Neural-network predictions for materials that may not exist (not simulated directly):

non-crystalline Si21.1B11.4Sc3.2O64.2 / ML-DFT (r2SCAN) (remark: a learned potential made the glass) / zero-frequency dielectric constant 4.4
non-crystalline In29.8Sn6.7Zn2.7O60.8 / ML-DFT (r2SCAN) (remark: a learned potential made the glass) / zero-frequency dielectric constant 16
non-crystalline Ti14Zr14Si5.3O66.7 / ML-DFT (r2SCAN) (remark: a learned potential made the glass) / zero-frequency dielectric constant 20
non-crystalline Hf31.5Bi6O43.8N18.8 / ML-DFT (r2SCAN) (remark: a learned potential made the glass) / zero-frequency dielectric constant 24
amorphous Si77Al18Sr5 oxide / ML-DFT (r2SCAN) (remark: a learned potential made the glass) / zero-frequency dielectric constant 4.8
non-crystalline yttrium-silicon-nitrogen (16 at.% Y, 48 at.% Si and 36 at.% N, ρ = 2.568 g/cm³) / ML-DFT (r2SCAN) (remark: a learned potential made the glass) / zero-frequency dielectric constant 14
non-crystalline gallium-silicon-selenium (47 at.% Ga, 12 at.% Si and 41 at.% Se) / ML-DFT (r2SCAN) (remark: a learned potential made the glass) / zero-frequency dielectric constant 14
non-crystalline Hf32.2B7.6O28.9N31.3 / ML-DFT (r2SCAN) (remark: a learned potential made the glass) / zero-frequency dielectric constant 22
non-crystalline Si18.7Mg17.9La5O49.7N8.8 / ML-DFT (r2SCAN) (remark: a learned potential made the glass) / zero-frequency dielectric constant 10
amorphous Si88Mg12 oxynitride with 66% N / ML-DFT (r2SCAN) (remark: a learned potential made the glass) / zero-frequency dielectric constant 8
non-crystalline Nb16.9Ti9.4La5O68.7 / ML-DFT (r2SCAN) (remark: a learned potential made the glass) / zero-frequency dielectric constant 26
non-crystalline Nb19.1La10.5Hf2.2O68.1 / ML-DFT (r2SCAN) (remark: a learned potential made the glass) / zero-frequency dielectric constant 23
non-crystalline Zn20.2Ge12.2W5.7O61.8 / ML-DFT (r2SCAN) (remark: a learned potential made the glass) / zero-frequency dielectric constant 11
non-crystalline Ga20.7Ca16.5Sn5.1O57.7 / ML-DFT (r2SCAN) (remark: a learned potential made the glass) / zero-frequency dielectric constant 12
non-crystalline Zn17.2In10.9Sn7.9Ga5.9O58.2 / ML-DFT (r2SCAN) (remark: a learned potential made the glass) / zero-frequency dielectric constant 14
amorphous Ge29Se55Te16 / ML-DFT (r2SCAN) (remark: a learned potential made the glass) / zero-frequency dielectric constant 10
non-crystalline zirconium-carbon-nitrogen-hydrogen (47 at.% Zr, 28 at.% C, 13 at.% N and 12 at.% H, ρ = 2.690 g/cm³) / ML-DFT (r2SCAN) (remark: a learned potential made the glass) / zero-frequency dielectric constant 17
non-crystalline Zr21.3Si13.6O55.3N9.8 / ML-DFT (r2SCAN) (remark: a learned potential made the glass) / zero-frequency dielectric constant 15
glassy AlGeOxNy (Al:Ge = 56:44, O:N = 89:11) / ML-DFT (r2SCAN) (remark: a learned potential made the glass) / zero-frequency dielectric constant 9
amorphous La72B28 oxide / ML-DFT (r2SCAN) (remark: a learned potential made the glass) / zero-frequency dielectric constant 21
non-crystalline zirconium-titanium-oxygen-hydrogen (35 at.% Zr, 17 at.% Ti, 6 at.% O and 42 at.% H, ρ = 1.895 g/cm³) / ML-DFT (r2SCAN) (remark: a learned potential made the glass) / zero-frequency dielectric constant 16
amorphous Sn67Na17Al16 oxide / ML-DFT (r2SCAN) (remark: a learned potential made the glass) / zero-frequency dielectric constant 13
amorphous As30Sb23Si18S29 / ML-DFT (r2SCAN) (remark: a learned potential made the glass) / zero-frequency dielectric constant 14
non-crystalline Ge15.4Si11.3Zr9.9O43.7N19.7 / ML-DFT (r2SCAN) (remark: a learned potential made the glass) / zero-frequency dielectric constant 11